# Learned estimates of DFT results for known or invented materials (not first-principles results)

ML-r2SCAN meta-GGA run on RhIn–AlGaN2(10-10) interface finished: specific interface energy γi = 1.97 J/m²